## CrVF7 in Cm
ML-hybrid DFT (HSE06) results
estimated bandgap: 3.22 eV

## K4 O1 Rb2 in P2<sub>1</sub>/m, No. 11, oxygen vacancy (v<sub>O</sub>) diffusion, path: the easiest
ML-r²SCAN+U on a learned potential's paths results
barrier height for migration: 1.02 eV

## P-3m1 La2O2Se(01-11) on P4/mmm Ca3BN3(100)
ML-r²SCAN+rVV10 results
remark: this method failed a lab check
ideal work of separation (W<sub>sep</sub>): 0.89 J/m^2

## Al2 In1 O6 Ti1 in R-3, No. 148
ML-r²SCAN+U results
G-modulus: 79 GPa